Calculated results with some random noise added

1. orthorhombic HfO2 in Pca21, Mg at the Hf position paired with Si at the Hf position (Mg(Hf)–Si(Hf)): approximate HSE06 hybrid DFT binding energy of the complex (positive means attraction) for Mg(Hf) (q = -2) + Si(Hf) (q = 0) → (Mg(Hf)-Si(Hf)) (q = -2) 0.32 eV